At the ML-HSE06 level, CuCr4VS8 (#123) shows a net magnetic moment μ of 0.872 μB/atom. According to ML-r²SCAN, La3CoPd (#12) has a binding energy per atom relative to free atoms (SOC included) of 4.33 eV atom⁻¹. At the ML-r²SCAN level, Sr6CaGa2 (#71) shows an electronic DOS g(E_F) of 0.73 per eV per atom. According to ML-HSE06, TaO(PO4) (Pnma) has an estimated direct band gap with SOC of 4.62 eV. According to ML-r²SCAN, Ca6Zr2Sn (Immm) has an atomic volume of 33.3 Å³/atom. According to ML-r²SCAN+rVV10, Ta2AlInTe8 (#7) has an elastic constant C13 of 14 GPa. According to ML-r²SCAN, Cs3Rb2MnO6 (#4) has a VB1–VB2 splitting of 0.002 eV. At the ML-r²SCAN level, Cs4SiI3 (#217) shows a Froehlich coupling parameter of the electron polaron of 3.70. At the ML-r²SCAN level, Ca2Y12Ta4Ga3Ge3Pb6 (P-4m2) shows a universal anisotropy of 0.256. According to ML-r²SCAN, In3Pd3Ga8 (C2/m) has an interband part of Im ε(ω) at a photon energy of 1 eV of 73. According to ML-HSE06, Bi6HfO8(TaO4)2 (#5) has an estimated direct band gap with SOC of 3.21 eV. According to ML-r²SCAN, La3AgGeS7 (#173) has a Δn of 0.027. At the ML-r²SCAN level, Ca3BeO4 (#47) shows a bulk-to-shear modulus ratio of 1.59. At the ML-r²SCAN level, LaF3 (C2/m) shows an effective hole mass along the crystallographic c axis of 3.5 m_e. According to ML-r²SCAN, CaZn2CrN4 (#31) has an E_b (electron polaron) of 118 meV. According to ML-DD-r²SCANH with spin-orbit coupling, CaSiN2 (#64) has a DD-r2SCANH minimum direct gap minus fundamental gap of 0.060 eV. At the ML-r²SCAN level, SrSnCuO4 (#19) shows a pressure coefficient of the band gap dE_g/dP of 5 meV/GPa. At the ML-r²SCAN+rVV10 level, SiP2O6H2 (#147) shows a max. phonon frequency of 2837 cm⁻¹. At the ML-r²SCAN level, Na6Li3Bi3SeCl20 (#146) shows a gap to the next-higher conduction band of 0.17 eV. According to ML-r²SCAN+rVV10, TlPbSeCl (Pnna) has an estimated E_g (direct) of 1.36 eV. At the ML-r²SCAN level, Sr2Ga4Ge3Bi (P-4m2) shows a binding energy per atom relative to free atoms (SOC included) of 3.08 eV atom⁻¹. According to ML-r²SCAN, PdNi4 (#65) has an atomic volume of 11.5 Å³/atom. At the ML-r²SCAN level, NaBeB3O6 (#33) (300 K) shows a lattice thermal conductivity κ_L of 1.71 W/mK. According to ML-r²SCAN+U and HSE06, MgFeNb4O12 (#65) has an intensity of the strongest infrared line of 5138 km/mol.